Machine-learning estimates, not calculations

Ge-I, Si on Ge's site next to W on Ge's site by ML-predicted HSE06 => charge-neutral pair binding energy -0.05 eV
4H-SiC (P63mc), Te on C's site next to Zn on C's site by estimated HSE06 => association energy for Te_C(+2) + Zn_C(0) → Te_C–Zn_C(+2) 0.75 eV
monoclinic Ga2O3, Ta on the Ga sublattice and the Ti_Ga substitutional defect side by side by ML-predicted HSE06 => binding energy for all-neutral constituents 0.08 eV
CaF2 (Fm-3m), complex of substitutional Al on the Ca sublattice and Te in place of one F atom by estimated HSE06 => fixed-charge binding energy for Al_Ca(+1) + Te_F(-1) → Al_Ca–Te_F(0) 2.03 eV
wurtzite ZnO (P63mc), B occupying one Zn site with Hf occupying one Zn site as its nearest neighbour by estimated HSE06 => charge-conserving binding energy for B_Zn(+1) + Hf_Zn(+2) → B_Zn–Hf_Zn(+3) -0.59 eV
bixbyite In2O3, Be on In's site next to Be on In's site by ML-estimated HSE06 => binding energy (positive if they attract) (between neutral defects) 0.96 eV
2H-MoS2 (P63/mmc), Nb_Mo-Sr_Mo complex by ML-estimated HSE06 => binding energy, neutral complex from neutral partners 0.46 eV
monoclinic ZrO2 (P21/c), Cu on Zr's site next to N on O's site by ML-predicted HSE06 => binding energy of the pair in charge state +5 2.68 eV
zinc-blende GaAs, Ga-on-As substitution and Mo at a site normally held by Ga side by side by ML-predicted HSE06 => binding energy (positive if they attract) (Ga_As(-1) + Mo_Ga(+1) → Ga_As–Mo_Ga(0)) 1.55 eV
wurtzite GaN, Hf_Ga-H_i pair by ML-predicted HSE06 => binding energy of the 0 complex 1.19 eV
silicon, complex of Al on the Si site and Ru at a Si site by surrogate HSE06 => reaction energy gain for Al_Si(-1) + Ru_Si(+2) → Al_Si–Ru_Si(+1) 1.22 eV
β-Si3N4, 1NN complex of O at an interstitial site with interstitial Cr by ML-predicted HSE06 => binding energy of the neutral pair 3.66 eV
zinc-blende SiGe, vacant Ge site next to a C_i interstitial, an ordered alloy by ML-predicted HSE06 => energy gain upon v_Ge(0) + C_i(0) → v_Ge–C_i(0) 3.12 eV
rutile TiO2, complex of a Br atom occupying an O site and a H interstitial by ML-predicted HSE06 => energy released by the reaction Br_O(+1) + H_i(0) → Br_O–H_i(+1) -0.06 eV
HfZrO4 (Pc), nearest-neighbor pair of a H atom at an interstitial site and Sr replacing a Zr atom, an ordered alloy by surrogate HSE06 => equilibrium binding energy at mid-gap 0.49 eV
tetragonal SrTiO3, Ni replacing a Ti atom beside substitutional Na on the Sr sublattice by ML-HSE06 => neutral binding energy 0.18 eV
2H-WSe2 (P63/mmc), Hf occupying one W site paired with the H_i defect at nearest-neighbour distance by estimated HSE06 => neutral-state association energy 1.72 eV
zinc-blende ZnSe, Mg_Zn-Mn_Zn complex by estimated HSE06 => binding energy (positive if they attract) (Mg_Zn(0) + Mn_Zn(0) → Mg_Zn–Mn_Zn(0)) 0.11 eV
zinc-blende InP, nearest-neighbour configuration of the P interstitial and one Co atom in an interstitial position by ML-HSE06 => binding energy (positive if they attract) (between neutral defects) 1.2 eV
monoclinic HfO2, Ni_Hf-Li_i pair by ML-HSE06 => binding energy (Fermi level at mid-gap) 1.27 eV
wurtzite AlN, nearest-neighbour configuration of a single Ca atom replacing Al and Na substituting for Al by ML-estimated HSE06 => stabilization energy of the pair in Ca_Al(+1) + Na_Al(+1) → Ca_Al–Na_Al(+2) 0.4 eV
quartz-type GeO2, Zr atom occupying a Ge site beside a Ta_Ge substitution by ML-predicted HSE06 => binding energy for Ta_Ge(0) + Zr_Ge(0) → Ta_Ge–Zr_Ge(0) 0.3 eV
alpha-quartz SiO2 (P3221), Hf-on-Si substitution and a single Na atom replacing Si on neighbouring sites by ML-estimated HSE06 => binding energy (positive if they attract) (Hf_Si(0) + Na_Si(-2) → Hf_Si–Na_Si(-2)) 0.61 eV
zircon, ZrSiO4, 1NN complex of substitutional Al on the Zr site with substitutional Li on the Zr site by ML-HSE06 => binding energy associated with Al_Zr(-1) + Li_Zr(-1) → Al_Zr–Li_Zr(-2) 0.43 eV
rutile SnO2 (P42/mnm), Mg_Sn substitution paired with interstitial H by estimated HSE06 => charge-conserving binding energy for Mg_Sn(0) + H_i(+1) → Mg_Sn–H_i(+1) 0.78 eV
alpha-SnO, substitutional Nb on the Sn sublattice beside substitutional N on the O sublattice by ML-HSE06 => pair binding energy at total charge 0 0.45 eV
zinc-blende CdTe (F-43m), Ca on Cd's site next to a vacancy of Te by surrogate HSE06 => binding energy (positive if they attract) (Ca_Cd(0) + v_Te(+2) → Ca_Cd–v_Te(+2)) 0.18 eV
θ-Al2O3, La on Al's site next to Mg on Al's site by ML-predicted HSE06 => complex binding energy for total charge 0 0.78 eV
zinc-blende GaSb (F-43m), chlorine atom occupying an antimony site beside beryllium replacing a gallium atom by ML-predicted HSE06 => binding energy when E_F lies at mid-gap 0.66 eV
zinc-blende AlAs, complex of an empty As lattice site and the As vacancy at nearest-neighbour separation by ML-estimated HSE06 => binding energy (positive if they attract) (Fermi level at mid-gap) 0.65 eV
hexagonal lanthanum oxide (#164), F on the O site next to the vanadium interstitial by ML-predicted HSE06 => binding energy of the complex for F_O× + vanadiumᵢ′ -> (F_O-vanadiumᵢ)′ (positive if bound) 0.55 eV